Formula; Symmetry; Functional; Polaron effective mass m*p (electron) [m0]
NaSiBO4; I-4; ML-r2SCAN; 0.8
Y₆V₂Mo₃O₂₀; C2/m; ML-r2SCAN; 3.7
Mg2Ge2AsP3; C2; ML-r2SCAN+rVV10 and r2SCAN; 0.34
P2S5; Cmcm; ML-r2SCAN; 1.5